ML estimates for possibly hypothetical materials (not calculations).

an ML model of a dielectric-dependent hybrid+SOC predicts that NaSbO3/CaTiO3 on BiInO3(001) (remark: this method failed a lab check) has a hole barrier from the first layer into the second of -0.56 eV.
ML-DFT (r2SCAN) gives the (112) surface plane of intermetallic NbCo₁₂Ga₃ in P4/mmm a work function of 4.69 eV.
ML-DFT (r2SCAN) gives MgGeN₂ in I4̄2d a bulk modulus of 163 GPa.
ML-DFT (r2SCAN) predicts that a Pt₃Ni/alumina gate stack (remark: a learned potential made the glass) has a unrelaxed work of separation of 1.38 J/m².
ML-DFT (r2SCAN) predicts that FeMn₂ZnSm₂Ba₂O₁₀ in P4̄m2 (remark: without LO-TO splitting) has a top optical phonon of 659 cm-1.
ML-r²SCAN on a learned potential's paths predicts that Cuᵢ migration in intermetallic CaMg₄Cu₂ in P4₂/mnm (path: the easiest) has a migration barrier of 0.35 eV.
ML-DD-RSH-CAM gives a substitutional P impurity at the S site (P_S) in Cu₂BaGeS₄ in P3₁21 (remark: further charges may be stable) a transition level above valence band (0/-1) of 1.44 eV.
ML-r²SCAN+rVV10 with HSE06 band edges gives RbLuO₂(101̄4) (R3̄m) on top of gallium arsenide (111)A (F4̄3m), lattice match 2 a valence offset (film less substrate) of -2.83 eV.
ML-r²SCAN+rVV10 with HSE06 band edges gives Zr₃AlN(001) (Cmcm) on a zinc sulfide (110) (F4̄3m) substrate (remark: this method failed a lab check) an electron barrier of 0.98 eV.
ML-HSE06+SOC predicts that the AlₓGa₁₋ₓN (x = 0.3125)–InₓAl₁₋ₓN (x = 0.1875) heterointerface, strained to GaN (0001) (remark: this method failed a lab check) has a hole barrier from the first layer into the second of 0.07 eV.
ML-hybrid DFT (HSE06) predicts that Cr on Sn's site in Mn3Cr16SnO28 in P21 (remark: further charges may be stable) has a transition level above valence band (+1/0) of 0.28 eV.
ML-hybrid DFT (HSE06) gives C₈H₁₀N₂OS in P1̄ a predicted band gap of 3.90 eV.
ML-r²SCAN+rVV10 predicts that amorphous Si60Ta20Bi20 oxide (remark: a learned potential made the glass) has a Young's modulus of 61 GPa.
ML-DFT (r2SCAN) gives AgCrTiS₄ (silver chromium titanium sulfide) in Cm a mean electron mass of 0.90 m_e.
ML-r²SCAN and r²SCAN+rVV10 predicts that PdTlNbSe₄S in P1 has an electronic permittivity of 10.9.
ML-DFT (r2SCAN) predicts that YB₃H₁₂ in R3̄m has a mean electron mass of 1.04 m_e.
ML-DFT (r2SCAN) predicts that Cu₄CrTe₄ (copper chromium telluride) in I4̄2m (remark: without LO-TO splitting) has a top optical phonon of 228 cm-1.
ML-DFT (r2SCAN) predicts that Fe₂BeOTe₃ in Pmc2₁ has an energy of formation of -0.59 eV/atom.
ML-DFT (r2SCAN) gives Sn₃CrHf₄La₈As₁₆ in R3̄ a plasma frequency of 1.94 eV.
an ML model of the study of adsorption in HSE06+D4 (starting from r²SCAN's structures) gives the (001) surface plane of BaCu₉Si₄ (barium copper silicide) in I4/mcm an adsorption energy of OH by HSE06+D4 of -1.12 eV.
ML-DFT (r2SCAN) predicts that intermetallic La₄Cu₂Au₅ in P2/m has a bulk modulus of 72 GPa.
ML-DFT (r2SCAN) predicts that intermetallic SrMgPt₂In in I4̄m2 has a predicted band gap of 0.00 eV.
ML-DFT (r2SCAN) gives the (001) surface plane of LiTeBi₂ in P4/nmm a surface energy of 0.21 J/m2.
ML-DFT (r2SCAN) predicts that intermetallic La₂Ru₇ in P6₃/mmc has an energy of formation of -0.04 eV/atom.